Surrogate-model predictions

| compound | symmetry | system | theory | result |
|---|---|---|---|---|
| monoclinic hafnium dioxide | P2_1/c | H–Hf complex (H_i–Hf_i) | estimated HSE | binding energy E_b (positive means attraction) for H_i⁻¹ + Hf_i⁺² ⇌ (H_i-Hf_i)⁺¹ 1.44 eV |
| tetragonal zirconium oxide | - | interstitial Sn diffusion, 4+ charge state | ML-predicted HSE | migration barrier 2.67 eV |